According to ML-DFT-r2SCAN, cubic Na$_{3}$Al$_{3}$Sb$_{4}$ (space group I$\bar{4}$3d) has a predicted band gap of 1.0 eV.
At the ML-DFT-r2SCAN level, a-SiO$_{2}$/(P,Lu)O$_{x}$/a-HfO$_{2}$ (P:Lu = 75:25 in the interlayer) (remark: a learned potential made the glass; this method failed a lab check; the HfO2 is largely crystalline) shows a threshold shift of -0.38 V.
According to ML-DFT-r2SCAN, TaNbVO4F5 (space group P1) (remark: without LO-TO splitting) has a top optical phonon of 913 cm-1.
According to ML-DFT-r2SCAN, the Lu$_{3}$Si$_{5}$/AlP(001) interface has an interface energy of 0.3 J/m².
At the ML-DFT-r2SCAN level, rhombohedral Ce$_{2}$PaTi$_{10}$S$_{14}$ (space group R3) shows a predicted band gap of 0.0 eV.
At the ML-DFT-r2SCAN level, orthorhombic KFeO$_{2}$ (100) (space group Pna2$_{1}$) shows an ionization energy of 3.5 eV.
At the ML-DFT-r2SCAN level, crystalline ZrAlC2 on amorphous ZrO2 with 2 O/nm² between them (remark: a learned potential made the glass) shows a unrelaxed work of separation of 4.0 J/m².
According to ML-DFT-r2SCAN, the (041) surface of BaB2 (space group Pbam) has a work function of 2.1 eV.
According to ML-DFT-r2SCAN, triclinic C$_{7}$H$_{7}$BBr$_{2}$O$_{4}$ (space group P$\bar{1}$) has a static permittivity of 4.1.
At the ML-r²SCAN+rVV10 with HSE06 band edges level, a Sb-on-Sn substitution (SbSn) in monoclinic Sr$_{5}$SnTe$_{6}$ (space group C2/m) (remark: further charges may be stable) shows a transition level above valence band (+1/0) of 1.6 eV.
At the ML-DFT-r2SCAN level, ZrRh3Au2 (space group P-3m1) shows a predicted band gap of 0.0 eV.
According to ML-r²SCAN with hybrid band edges, amorphous Si0.8In0.2O1.9 on SiGe3 (remark: a learned potential made the glass; this method failed a lab check) has an electron barrier of 2.0 eV.
According to ML-DD-r²SCANH with spin-orbit coupling, orthorhombic Lu$_{6}$MgSnGe$_{3}$O$_{21}$ (space group Fdd2) has a predicted band gap of 5.6 eV.
According to ML-DFT-r2SCAN, monoclinic TiZn$_{4}$Cu (space group C2/m) has a predicted band gap of 0.0 eV.
At the ML-DFT-HSE06 level, trigonal Ag$_{4}$Ca$_{4}$Ge$_{2}$S$_{5}$ (space group P$\bar{3}$m1) shows a predicted band gap of 0.2 eV.
At the ML-r²SCAN+rVV10 level, Rb4BaI6 (space group R-3c) shows a shear modulus of 6 GPa.
According to ML-r²SCAN+rVV10 with HSE06 band edges, the L10 MnPt(110)/cubic InP(100) interface (remark: this method failed a lab check) has an electron barrier of 0.6 eV.
According to ML-DFT-r2SCAN, orthorhombic CrVO$_{4}$ (100) (space group Pnc2) has a surface energy of 1.1 J/m2.
According to ML-DFT-PBEsol, orthorhombic Pa$_{3}$Ti$_{6}$V$_{9}$Au$_{4}$C$_{7}$ (021) (space group Cmm2) has a surface energy of 2.4 J/m2.
At the ML-DD-RSH-CAM level, interstitial Rb (Rb$_{\mathrm{i}}$) in monoclinic Rb$_{3}$BAs$_{2}$ (space group C2/c) (remark: further charges may be stable) shows a transition level above valence band (+1/0) of 2.7 eV.
At the ML-DFT-HSE06 level, monoclinic Sr$_{2}$Ru$_{3}$O$_{8}$ (space group C2/m) shows an electronic permittivity of 5.2.
At the ML-r²SCAN+rVV10 with HSE06 band edges level, Pr on Cd's site in Cu2CdGeTe4 (space group I-42m) (remark: further charges may be stable; 4f levels left out) shows a transition level above valence band (+1/0) of 0.7 eV.
At the ML-DFT-r2SCAN level, SrCa2Zn3Ir2O12 (space group Cmm2) shows an energy of formation of -1.8 eV/atom.
At the ML-HSE06 with spin–orbit coupling level, a Si$_{0.75}$Ge$_{0.125}$Sn$_{0.125}$/Si$_{0.96875}$Ge$_{0.03125}$ heterostructure on a (001) Si$_{0.6875}$Ge$_{0.3125}$ substrate (remark: this method failed a lab check) shows a hole barrier from the first layer into the second of 0.4 eV.
At the ML-DFT-r2SCAN level, the (101) surface of BaB2O4 (space group I422) shows an ionization energy of 5.9 eV.
At the ML-HSE06 with spin–orbit coupling level, a Hg$_{0.0625}$Zn$_{0.9375}$Te/AlAs$_{0.0625}$Sb$_{0.9375}$ heterostructure on a (001) MgSe$_{0.625}$Te$_{0.375}$ substrate (remark: this method failed a lab check) shows an electron barrier from the first layer into the second of 0.0 eV.
According to ML-r²SCAN+rVV10, NdAl₃Br₁₂(011̄2) surface (space group P3₁21) has a surface energy of 0.1 J/m2.
At the ML-r²SCAN+rVV10 level, amorphous B75In17Hf8 oxide (remark: a learned potential made the glass) shows a Young's modulus of 61 GPa.
At the ML model of the study of adsorption in HSE06+D4 (starting from r²SCAN's structures) level, the (0001) surface of Sc3CSe2 (space group P-3m1) shows an adsorption energy of H by HSE06+D4 of -1.1 eV.
At the ML-DFT-r2SCAN level, a-SiO$_{2}$/(Ag,Be)O$_{x}$/a-HfO$_{2}$ (Ag:Be = 75:25 in the interlayer) (remark: a learned potential made the glass; this method failed a lab check; the HfO2 is largely crystalline) shows a threshold shift of -0.82 V.
At the ML-r²SCAN+rVV10 with HSE06 band edges level, monolayer PbI$_{2}$/VN(100) (remark: this method failed a lab check) shows an electron barrier of -0.3 eV.
At the ML-r²SCAN+rVV10 with HSE06 band edges level, interstitial Cd (Cd$_{\mathrm{i}}$) in rhombohedral ordered Cd$_{0.8}$Zn$_{0.2}$Te (space group R3m) (remark: further charges may be stable) shows a transition level above valence band (+1/0) of 1.3 eV.